amorphous Si68P17K15 oxide was studied in ML-r²SCAN with HSE06's shift (remark: a learned potential made the glass; this method failed a lab check), where its predicted Tauc gap equals 7.15 eV.
Within ML-r²SCAN with HSE06's shift, a-Al30.1Ba12.3O57.5 (remark: a learned potential made the glass; this method failed a lab check) is found to have a predicted Tauc gap of 5.38 eV.
non-crystalline Sb9Si33Te58 was studied in ML-r²SCAN with HSE06's shift (remark: a learned potential made the glass; this method failed a lab check), where its predicted Tauc gap equals 1.13 eV.
Within ML-r²SCAN with HSE06's shift, non-crystalline Hf0.5Al0.33Ti0.17O1.835 (remark: a learned potential made the glass; this method failed a lab check) is found to have a predicted Tauc gap of 4.31 eV.